Surrogate-model predictions

With ML-estimated r²SCAN+rVV10, we obtain for a film of TbHg(100) (Pm-3m) on MgAl2O4(100) (Fd-3m) (remark: this method failed a lab check: work of separation) a W_sep of 2.83 J/m^2.

With ML-estimated r²SCAN+rVV10, we obtain for Cmcm Y3Ge4(001) on Fm-3m Rb2Te(111) (remark: this method failed a lab check: work of separation) a W_sep of 0.62 J/m^2.